ML-DFT (r2SCAN) predicts that iron indium sulfide (P2₁2₁2, #18) (at 300 K) has an isotopically pure lattice thermal conductivity of 3.4 W m⁻¹ K⁻¹. ML-DFT (r2SCAN) gives VNbZnO₆ (Pca2₁, #29) (at 300 K) an isotopically pure lattice thermal conductivity of 2.30 W m⁻¹ K⁻¹. ML-DFT (r2SCAN) predicts that HYF4 (I41/a) (at 300 K) has an isotopically pure lattice thermal conductivity of 4.9 W m⁻¹ K⁻¹. ML-DFT (r2SCAN) gives CdK₂SiSe₂S₂ (Pnnm, #58) (at 300 K) an isotopically pure lattice thermal conductivity of 0.64 W m⁻¹ K⁻¹. ML-r2SCAN+rVV10 predicts that TiPdO₃ (P2₁/m, #11) (at 300 K) has an isotopically pure lattice thermal conductivity of 13.9 W m⁻¹ K⁻¹. ML-DFT (r2SCAN) gives RaLi₃P₂ (C2/m, #12) (at 300 K) an isotopically pure lattice thermal conductivity of 1.74 W m⁻¹ K⁻¹. ML-DFT (r2SCAN) gives AgTc₂LiO₈ (Pbam, #55) (at 300 K) an isotopically pure lattice thermal conductivity of 0.82 W m⁻¹ K⁻¹. ML-DFT (r2SCAN) predicts that LiNaSe (Pnma, #62) (at 300 K) has an isotopically pure lattice thermal conductivity of 3.22 W m⁻¹ K⁻¹. ML-r2SCAN+rVV10 predicts that Ba2Sr4N3I3 (C2/m) (at 300 K) has an isotopically pure lattice thermal conductivity of 1.43 W m⁻¹ K⁻¹. ML-DFT (r2SCAN) predicts that SnBe₂GeSb₄ (I4̄, #82) has a lattice contribution to the thermal conductivity at 300 K (directional average, single isotope per element, r2SCAN + BTE) of 24.3 W m⁻¹ K⁻¹. ML-DFT (r2SCAN) gives Pd₃Rb₄Cs₂C₆ (P31m, #157) a lattice contribution to the thermal conductivity at 300 K (directional average, single isotope per element, r2SCAN + BTE) of 2.75 W m⁻¹ K⁻¹. ML-DFT (r2SCAN) gives lithium hexafluorogermanate (P321, #150) (at 300 K) an isotopically pure lattice thermal conductivity of 2.30 W m⁻¹ K⁻¹. ML-DFT (r2SCAN) predicts that cadmium metaarsenate (P3̄1m, #162) (at 300 K) has an isotopically pure lattice thermal conductivity of 13.3 W m⁻¹ K⁻¹. ML-r2SCAN+rVV10 gives In₈Te₂Se₃S₃ (P1, #1) (at 300 K) an isotopically pure lattice thermal conductivity of 1.97 W m⁻¹ K⁻¹. ML-DFT (r2SCAN) predicts that Rh₄Nb₂HfSb₄ (I4̄2m, #121) (at 300 K) has an isotopically pure lattice thermal conductivity of 10.8 W m⁻¹ K⁻¹. ML-r2SCAN+rVV10 gives SnMnCs₂S₄ (Fddd, #70) (at 300 K) an isotopically pure lattice thermal conductivity of 0.70 W m⁻¹ K⁻¹.